Estimates, from a fitted model

For each compound: ML-estimated relative permittivity; ML-estimated electronic permittivity; ML-estimated energy gap [eV]
Li0.05Zr0.02Fe0.279Mg0.651O | 13.2 3.53 3.18
Hf7O16Sr2 | 16.4 4.07 5.68
CoSMoO6 (P21212) | 8.9 3.74 2.79
BeFeSiO4(OH) | 9.5 3.38 2.85
BZnNO | 8.0 3.45 3.96
LaFe3(TlO3)4 | 30.4 6.6 1.72
TlCu3Ni4F15 | 6.0 2.50 3.56
NaAgMoSe4 | 11.1 7.2 1.38
Sm2MnCoS6 | 20.0 9.3 0.86
KAgMoO4 | 7.7 3.39 3.40
Rb6TbCu3Br3O6 | 7.8 3.44 1.74
Yb2CuO4 | 17.0 5.5 2.43
CsPdCl3 | 5.7 3.50 2.19
Sr2GdNbO6 | 31.6 4.39 3.98
Lu0.99La0.01F3 | 10.3 2.40 9.95
ErScO3 | 23.4 4.15 5.87
Sr2CuSi2O7 | 7.9 2.88 3.25
YIn3B4O12 (C2/c) | 11.3 3.24 4.87
YHO2 | 12.7 3.51 5.80
Na3Li2AlO4 | 8.8 2.51 5.27
Pr1.52Sr0.48MgIrO6 | 16.7 6.6 0.53